Estimated by a model fitted to DFT

Within surrogate HSE06, the 1NN complex of interstitial Cu with O at a site normally held by Si in silicon is found to have a binding energy (positive if they attract) (between neutral defects) of 1.51 eV.

Within ML-predicted HSE06, a V_Zn vacancy next to interstitial Fe in wurtzite ZnO is found to have a reaction energy gain for v_Zn(-2) + Fe_i(+2) → v_Zn–Fe_i(0) of 4.23 eV.

A nearest-neighbor pair of a K_i interstitial and a Ca_Mo substitution in bulk 2H-MoS2 was studied in ML-HSE06, where its binding energy for all-neutral constituents equals 1.89 eV.

As on O's site next to interstitial O in polar orthorhombic HfO2 was studied in surrogate HSE06, where its complex binding energy, As_O(+1) + O_i(0) → As_O–O_i(+1) equals 3.07 eV.

A complex of one C atom in an interstitial position and substitutional B on the Si site at nearest-neighbour separation in beta-Si3N4 was studied in estimated HSE06, where its binding energy (positive if they attract) (B_Si(-1) + C_i(-1) → B_Si–C_i(-2)) equals 0.1 eV.

A complex of substitutional Be on the Ga sublattice and a La_Ga substitution in wurtzite GaN (P63mc) was studied in ML-estimated HSE06, where its neutral complex dissociation energy equals 0.86 eV.

An arsenic atom occupying a gallium site paired with a W_Ga substitution in monoclinic Ga2O3 was studied in surrogate HSE06, where its pair binding energy at total charge +3 equals -0.63 eV.

Within ML-estimated HSE06, a nearest-neighbor pair of a missing Al atom and Sc in place of one Al atom in θ-Al2O3 (C2/m) is found to have a defect-pair binding energy for Sc_Al(0) + v_Al(-2) → Sc_Al–v_Al(-2) of 0.13 eV.

Within ML-estimated HSE06, Al substituting for Hf next to substitutional Ba on the Hf sublattice in HfSiO4 (I41/amd) is found to have a binding energy associated with Al_Hf(-1) + Ba_Hf(-2) → Al_Hf–Ba_Hf(-3) of -0.11 eV.

Within ML-estimated HSE06, the nearest-neighbour configuration of Sr substituting for Ti and interstitial C in anatase (TiO2) is found to have a binding energy (positive if they attract) (Fermi level at mid-gap) of 1.08 eV.

Within ML-HSE06, the V_Ga-Cr_i complex in zinc-blende GaP is found to have a charge-conserving binding energy for v_Ga(0) + Cr_i(+1) → v_Ga–Cr_i(+1) of 1.96 eV.

Within ML-HSE06, the first-neighbour pair formed by an interstitial Na atom and one Te atom in place of a host As atom in zinc-blende GaAs is found to have a binding energy for Te_As(+1) + Na_i(+1) → Te_As–Na_i(+2) of -0.34 eV.